Machine-learning estimates, not calculations

Within estimated r2SCAN+rVV10, HgIn (01-12) covered by monoclinic MoO2 (10-1) is found to have an ideal work of separation of 0.9 J m⁻².